Machine-learning estimates, not calculations

bixbyite In2O3, substitutional Sr on the In site and a single Sc atom replacing In side by side by ML-predicted HSE06 (remark: shallow levels aren't counted) -> ε(0/-1) referenced to the valence band edge 0.88 eV
MgO (Fm-3m), Ti occupying one Mg site immediately neighbouring Ti occupying one Mg site by ML-HSE06 (remark: shallow levels aren't counted) -> transition level for +2/+1 relative to the VBM 4.3 eV
anatase TiO2, Al_Ti-Cl_O pair by ML-estimated HSE06 (remark: shallow levels aren't counted) -> transition level above valence band (+6/+2) 0.92 eV
A-La2O3, Zr on La's site next to interstitial F by ML-estimated HSE06 (remark: shallow levels aren't counted) -> transition level above valence band (0/-2) 4.92 eV
zinc-blende ZnSe (F-43m), Ag_Zn-H_i pair by ML-HSE06 (remark: shallow levels aren't counted) -> energy of the 0/-2 transition above the valence band top 2.32 eV
β-Si3N4, Ga_N substitutional defect immediately neighbouring one Ta atom in place of a host Si atom by ML-HSE06 (remark: shallow levels aren't counted) -> -1/-2 ionization level above the VBM 5.24 eV
alpha-quartz SiO2, B_Si-Hf_Si pair by ML-predicted HSE06 (remark: shallow levels aren't counted) -> +1/0 charge-state transition energy above the VBM 0.33 eV
2H-AlN, molybdenum replacing an aluminum atom next to an extra, interstitial hydrogen atom by ML-predicted HSE06 (remark: shallow levels aren't counted) -> +2/+1 level, VBM-referenced 2.02 eV
diamond cubic Si, Na_i-Na_i pair by ML-predicted HSE06 (remark: shallow levels aren't counted) -> (+2/0) level measured from the valence band maximum 0.98 eV
β-Ga2O3, Cl on O's site next to Sr on Ga's site by estimated HSE06 (remark: shallow levels aren't counted) -> thermodynamic charge transition level (+1/0) from the valence band 0.6 eV
Si2N2O (Cmc21), F on N's site next to interstitial K by ML-HSE06 (remark: shallow levels aren't counted) -> position of the +1/-1 level above the VBM 4.07 eV
HfO2 (Pca21), Cu on Hf's site next to interstitial vanadium (V, which isn't a vacancy) by ML-HSE06 hybrid DFT (remark: shallow levels aren't counted) -> ε(4−/5−) − Ev 5.93 eV